Compound & Symmetry & System & Method & Remark & Result \\
\hline
Cmcm ZrSi2(021) on I-42d CuInS2(101) & - & - & ML-r2SCAN+rVV10 & this method failed a lab check & separation work 1.30 J/m² \\
interface between Tl (0001) and LaOCl (001) (matlockite structure) & - & - & ML-r2SCAN+rVV10 & this method failed a lab check & ideal work of separation (W$_{sep}$) 0.29 J/m² \\
copper (Cu) & - & dilute-limit Sc incorporation & ML-DFT-r2SCAN & - & impurity solution energy relative to its pure element 0.03 eV \\
amorphous Hf$_{0.64}$Al$_{0.36}$O$_{0.746}$N$_{0.716}$ & - & - & ML-DFT-r2SCAN & a learned potential made the glass & DC dielectric constant 19.4 \\
LaZnPt$_{10}$Mn$_{4}$ & P2/m & neutral manganese vacancy defect (Vac$_\text{Mn}$), Mn-rich & ML-DFT-r2SCAN & - & E$_{form}$ 2.19 eV \\
NbTi$_{2}$O$_{2}$N$_{3}$ & Cmcm & - & ML-DD-r2SCANH with spin-orbit coupling & - & estimated band-gap energy 2.12 eV \\
Ti$_{3}$C & Fddd & (011) facet & ML-RPBE & - & E$_{ad}$ of H using RPBE -1.07 eV \\
HgPm$_{4}$S$_{2}$ & Cmcm & - & ML-r2SCAN+rVV10 & - & enthalpy of formation -1.54 eV per atom \\
BaEu3Ag4 & Pm & - & ML-DFT-r2SCAN & - & bulk modulus K 32.8 GPa \\
amorphous Si$_{0.85}$Sr$_{0.15}$O$_{1.415}$N$_{0.29}$ & - & - & ML-DFT-r2SCAN & a learned potential made the glass & estimated bandgap with tail states 3.65 eV \\
potassium nitride (K$_{3}$N) & Pm-3m & - & ML-r2SCAN+rVV10 & - & shear modulus of elasticity 5.8 GPa \\
film of face-centered cubic Rh (100) on trigonal Pd$_{3}$P$_{2}$S$_{8}$ (0001) & - & - & ML-r2SCAN+rVV10 & this method failed a lab check & separation work 2.12 J/m² \\